README: all listed values are machine-learned estimates of what the stated method would give and should not be cited as calculations or measurements. Some random noise has been added.

This section concerns Bi(0001)/V-ended aluminium diboride-type VB2(0001) with 13.8 atoms/nm² of N between film and substrate (remark: this method has passed no lab check, and failed one on pairs that react), whose relaxed adhesion energy (work per area to split the interface, minimized over which surface keeps the impurity) in estimated r2SCAN+rVV10 is 0.4 J/m².
The estimated HSE06 number for the binding energy (drop in energy from two distant neutral defects to one neutral pair) of a complex of an extra Fe atom between lattice sites and Ca occupying one Y site at nearest-neighbour separation in bixbyite Y2O3 is 5.10 eV.
For a system consisting of the Sc(0001)/CrB-type VB(101) stack with an amount of O equivalent to 1.29 ML between the layers (remark: not checked against measurements), the estimated r2SCAN relaxed adhesion energy (work per area to split the interface, minimized over which surface keeps the impurity) is about 2.0 J/m2.
If you need the segregation energy per dopant atom for one H atom in an interstitial position at the SiGe(001) face beneath a layer of Sr5Si3 (relaxed from COD 8101453) (remark: an idealized interface), estimated r2SCAN gives -2.1 eV.
For the interface between In(101) and HfO2(001) (tetragonal zirconia structure) containing 2.9 N atoms per square nanometre (remark: this method failed a lab check: a work of adhesion's change between two substrates), the film-substrate work of separation (including relaxation, with the impurity remaining on the surface where it is more stable) at the estimated r2SCAN+rVV10 level of theory is 0.66 J/m2.
Going by estimated r2SCAN, the relaxed work of separation (impurity left on the energetically preferred surface) for an interface holding an amount of C equivalent to 1.06 ML between Nb(110) and Ti2N(111) (anti-rutile structure) (remark: not checked against measurements) should be about 2.46 J/m2.
The short answer is that the estimated r2SCAN relaxed work of separation (cost per unit area of detaching the film, with the impurity on the more favourable face) for a layer of In(101) on a substrate of Al-ended aluminium diboride-type AlB2(0001) with F at an areal density of 7.2 nm^-2 sandwiched between them (remark: not checked against measurements) is 0.3 J/m2.
With estimated HSE06, the binding energy (cost of moving the two defects far apart, all species neutral) for the S_Ge substitutional defect and substitutional Al on the Ge site side by side in SiGe (F-43m) is 1.7 eV.
Result for In2O3 with Ti at a site normally held by In sitting right next to Nb at an interstitial site, estimated HSE06 level, neutral binding energy (referenced to the two isolated neutral defects, positive if pairing is favoured): 0.09 eV.
Using estimated r2SCAN, we find that the segregation energy (minimum dopant energy over interface sites minus its energy within the semiconductor) for a single Sn atom replacing Si in the interfacial region of RuO2 (rutile type)/Si(001) (remark: an idealized interface) is -0.8 eV.
Estimated HSE06 | Ge (Fd-3m) containing the Mn_i defect attached to a vacant site bordered by three Mg in substitutional positions (remark: all defects neutral) | interstitial trapping energy | about 2.4 eV
For an interstitial Au atom at the interface that Si(001) forms with V3Ir (remark: an idealized interface), the minimum segregation energy (interface minus semiconductor interior, at the most favourable site) expected from estimated r2SCAN is -3.06 eV.
The value we adopt for the estimated HSE06 neutral-state binding energy of the first-neighbour pair formed by a single Au interstitial and the Co_i defect in SiGe (F-43m) is 0.6 eV.
Estimated HSE06 | Si with Sc at a site normally held by Si sitting right next to Co occupying one Si site | pairing energy (isolated neutral defects minus neutral pair, positive if bound) | about 1.79 eV
Estimated HSE06 predicts the binding energy for the Ti_Si substitutional defect directly beside a substitutional Cu atom in silicon (remark: all defects neutral) to be 1.0 eV.
Estimated HSE06 pair dissociation energy (energy needed to split the neutral pair into isolated neutral defects) for one Sn atom in place of a host Ge atom in the first coordination shell of the Se-on-Ge substitution in germanium: 0.7 eV.
